Ga$_{3}$Zr on an a-ZrO$_{2}$ substrate by ML-r²SCAN (remark: a learned potential made the glass; this method failed a lab check) → effective work function 3.91 eV
MgAl on an a-SiO$_{2}$ substrate by ML-r²SCAN (remark: a learned potential made the glass; this method failed a lab check) → effective work function 3.47 eV
Pt$_{3}$Pd on an a-ZrO$_{2}$ substrate, with 2 interfacial O atoms per nm² by ML-r²SCAN (remark: a learned potential made the glass; this method failed a lab check) → effective work function 5.48 eV
Re$_{3}$Ir on an a-HfO$_{2}$ substrate by ML-r²SCAN (remark: a learned potential made the glass; this method failed a lab check) → effective work function 4.26 eV
crystalline Fe3HfN4 on amorphous ZrO2 by ML-r²SCAN (remark: a learned potential made the glass; this method failed a lab check) → effective work function 3.95 eV
Rh$_{3}$La on an a-Al$_{2}$O$_{3}$ substrate by ML-r²SCAN (remark: a learned potential made the glass; this method failed a lab check) → effective work function 3.80 eV
AuAl on an a-HfO$_{2}$ substrate by ML-r²SCAN (remark: a learned potential made the glass; this method failed a lab check) → effective work function 3.66 eV
V$_{3}$Rh on an a-ZrO$_{2}$ substrate by ML-r²SCAN (remark: a learned potential made the glass; this method failed a lab check) → effective work function 4.05 eV